At the ML-r2SCAN meta-GGA level, Ba2TiRh3 in Immm shows a volume of 23.9 Å3/atom.